Approximate values from a learned model for possibly hypothetical materials (not calculations):

* Na(110) on top of Nb2C(01−12): ML-r²SCAN+rVV10 (remark: this method failed a lab check) contact angle 0 degrees